Estimated by a model fitted to DFT

Formula, Theory, Remark, Result
Ir (111)/PbF2 (110), estimated r2SCAN+rVV10, this method failed a lab check: a work of adhesion's change between two substrates, ideal work of separation (W_sep) 0.7 J/m2
P63/mmc Hf(10-10) on Pmn21 Cu2MgSiSe4(110), estimated r2SCAN+rVV10, this method failed a lab check: work of separation, separation work 2.3 J/m2
tetragonal Ta2Se (001) on SiO2 (100) (P41212), estimated r2SCAN+rVV10, this method failed a lab check: work of separation, separation work 0.9 J/m2
hexagonal ZnO (10-10) on B1 CdO (100), estimated r2SCAN+rVV10, -, separation work 1.3 J/m2
Pm-3m TiTc(110) on P6/mmm FeSn(20-21), estimated r2SCAN+rVV10, -, separation work 3.7 J/m2
Y(0001) on CaWO4(112) (scheelite structure), estimated r2SCAN+rVV10, this method failed a lab check: a work of adhesion's change between two substrates, ideal work of separation (W_sep) 1.8 J/m2
tetragonal Cr5B3 (001) on rhombohedral KLaO2 (10-14), estimated r2SCAN+rVV10, this method failed a lab check: work of separation, separation work 1.3 J/m2
cubic LaSe (100) on tetragonal V3B2 (201), estimated r2SCAN+rVV10, -, separation work 2.1 J/m2